| Crystal | Method | Remark | Volumetric mass density [g/cc] |
|---|---|---|---|
| a-Ca6Te94 | ML-r²SCAN+rVV10 | a learned potential made the glass | 5.62 |
| a-K0.7Zr0.24Sr0.06O0.89 | ML-r²SCAN+rVV10 | a learned potential made the glass | 3.60 |
| amorphous Zr66Cu34 oxynitride with 30% N | ML-r²SCAN+rVV10 | a learned potential made the glass | 5.64 |
| a-Te0.83Bi0.17O1.915 | ML-r²SCAN+rVV10 | a learned potential made the glass | 6.11 |
| amorphous Si70Mg30 oxide | ML-r²SCAN+rVV10 | a learned potential made the glass | 2.50 |
| a-Sn0.36Zn0.35Ga0.16Al0.13O1.505 | ML-r²SCAN+rVV10 | a learned potential made the glass | 5.73 |
| Co21Fe67Ta12 amorphous alloy | ML-DFT-r2SCAN | a learned potential made the glass | 9.53 |
| a-La0.56Ca0.44O1.28 | ML-r²SCAN+rVV10 | a learned potential made the glass | 4.94 |
| a-In17S83 | ML-r²SCAN+rVV10 | a learned potential made the glass | 2.96 |
| amorphous Ga53Si38Sr9 oxide | ML-r²SCAN+rVV10 | a learned potential made the glass | 3.81 |
| amorphous Bi92Co8 oxynitride with 70% N | ML-r²SCAN+rVV10 | a learned potential made the glass | 7.84 |
| B32Cu42W26 amorphous alloy | ML-DFT-r2SCAN | a learned potential made the glass | 11.67 |
| a-S7Sb16Se51Te26 | ML-r²SCAN+rVV10 | a learned potential made the glass | 5.01 |
| a-Ti0.48Al0.33Hf0.19O1.835 | ML-r²SCAN+rVV10 | a learned potential made the glass | 4.97 |
| a-Si0.65Mg0.35OxNy (N/(N+O) = 0.36) | ML-r²SCAN+rVV10 | a learned potential made the glass | 2.82 |
| a-B0.47Al0.21Ca0.18Zn0.14O1.34 | ML-r²SCAN+rVV10 | a learned potential made the glass | 2.90 |
| Fe75Hf12P7Zr6 amorphous alloy | ML-DFT-r2SCAN | a learned potential made the glass | 8.65 |
| a-Ge39S5Se19Te37 | ML-r²SCAN+rVV10 | a learned potential made the glass | 4.96 |
| amorphous Al49Zr28Ti23 oxynitride with 13% N | ML-r²SCAN+rVV10 | a learned potential made the glass | 4.14 |
| a-Zn0.82Ga0.18O1.09 | ML-r²SCAN+rVV10 | a learned potential made the glass | 5.42 |
| a-B83Ga6Ge11 | ML-r²SCAN+rVV10 | a learned potential made the glass | 4.73 |
| a-Ge41Si19Te40 | ML-r²SCAN+rVV10 | a learned potential made the glass | 4.93 |
| amorphous Zr63Ni37 oxide | ML-r²SCAN+rVV10 | a learned potential made the glass | 5.62 |
| amorphous Hf62Al22Y16 oxide | ML-r²SCAN+rVV10 | a learned potential made the glass | 7.74 |